tetragonal BaO2(001)/cubic SrS(100) heterojunction / ML-r2SCAN+rVV10 with HSE06 band edges / valence band step from SrS to BaO2: -0.6 eV
cubic Ca2Ta2O7(100)/orthorhombic La3TaO7(110) heterojunction / ML-r2SCAN+rVV10 with HSE06 band edges / valence band step from La3TaO7 to Ca2Ta2O7: 0.7 eV
cubic MgO(100)/orthorhombic RuSb2(110) heterojunction, lattice match 2 / ML-r2SCAN+rVV10 with HSE06 band edges / valence band step from RuSb2 to MgO: -1.6 eV
tetragonal Ba4As2O(001)/rhombohedral Ga2O3(01-12) heterojunction / ML-r2SCAN+rVV10 with HSE06 band edges / valence band step from Ga2O3 to Ba4As2O: 3.4 eV
cubic HgF2(100)/cubic AlP(100) heterojunction / ML-r2SCAN+rVV10 with HSE06 band edges / valence band step from AlP to HgF2: -1.7 eV
cubic Tl2PtCl6(111)/trigonal CaMg2As2(0001) heterojunction / ML-r2SCAN+rVV10 with HSE06 band edges / valence band step from CaMg2As2 to Tl2PtCl6: -2.0 eV
R-3m CuAlO2(01-12) on Pnma Rb2ZnCl4(001) / ML-r2SCAN+rVV10 with HSE06 band edges / valence band step from Rb2ZnCl4 to CuAlO2: 2.7 eV
orthorhombic ZnCl2(100)/monoclinic Ga2O3(100) heterojunction / ML-r2SCAN+rVV10 with HSE06 band edges / valence band step from Ga2O3 to ZnCl2: 0.4 eV
tetragonal TaBO4(110)/hexagonal MoSe2(0001) heterojunction / ML-r2SCAN+rVV10 with HSE06 band edges / valence band step from MoSe2 to TaBO4: -4.2 eV
monoclinic HfS3(001)/hexagonal AgAlO2(10-10) heterojunction / ML-r2SCAN+rVV10 with HSE06 band edges / valence band step from AgAlO2 to HfS3: -0.2 eV
Fm-3m CaF2(111) on Pnma CaSnO3(010) / ML-r2SCAN+rVV10 with HSE06 band edges / valence band step from CaSnO3 to CaF2: -2.5 eV
Pm-3m SrZrO3(100) on F-43m InAs(110) / ML-r2SCAN+rVV10 with HSE06 band edges / valence band step from InAs to SrZrO3: -2.2 eV
cubic HfO2(110)/cubic Ge(111) heterojunction / ML-r2SCAN+rVV10 with HSE06 band edges / valence band step from Ge to HfO2: -3.9 eV
Cmcm DyCl3(001) on P63mc CdSe(10-10) / ML-r2SCAN+rVV10 with HSE06 band edges (remark: 4f levels left out) / valence band step from CdSe to DyCl3: -2.3 eV
tetragonal CaZnF4(112)/tetragonal ScPO4(100) heterojunction / ML-r2SCAN+rVV10 with HSE06 band edges / valence band step from ScPO4 to CaZnF4: -1.3 eV
Cmc21 BaMgF4(010) on P63/mmc MoTe2(0001) / ML-r2SCAN+rVV10 with HSE06 band edges / valence band step from MoTe2 to BaMgF4: -4.9 eV